Machine-learning estimates for possibly hypothetical materials (not first-principles results):

1. Ca₂Ag₃Sc (Cmcm): ML-r2SCAN meta-GGA plasma frequency ω_p 3.3 eV